Surrogate-model predictions for real and hypothetical materials (not first-principles results).

compound; symmetry; theory; remark; top optical phonon [cm-1]
HgCd₃O₄; Pmn2₁, orthorhombic; ML-r²SCAN; without LO-TO splitting; 481
Ba₈Al₄Ge₉O₃₂; C2/m, monoclinic; ML-r²SCAN; without LO-TO splitting; 913
MgCuAs; P6₃/mmc, hexagonal; ML-r²SCAN+rVV10; without LO-TO splitting; 265
Sr₂MgMnPt₂O₈; Pc, monoclinic; ML-r²SCAN; without LO-TO splitting; 672
Fe₃Ni₃N₄; R3̄m, rhombohedral; ML-r²SCAN+rVV10; without LO-TO splitting; 671
Ta₈Mn₃P₄Se₂₄; P1, triclinic; ML-r²SCAN; without LO-TO splitting; 414
Be₂SnGeTe₃S₃; Pnma, orthorhombic; ML-r²SCAN; without LO-TO splitting; 621
CaBr₂·2H₂O; C2/c, monoclinic; ML-r²SCAN; without LO-TO splitting; 3675
Ca₈Al₁₂SeSO₃₂; I4̄, tetragonal; ML-r²SCAN; without LO-TO splitting; 973
Ba₃Zn₆Ge₄TeO₂₀; C2/m, monoclinic; ML-r²SCAN; without LO-TO splitting; 836
RbLiNpS₃; Cmcm, orthorhombic; ML-r²SCAN+rVV10; without LO-TO splitting; 406
La2CoAlO6; R-3; ML-r²SCAN+U; without LO-TO splitting; 757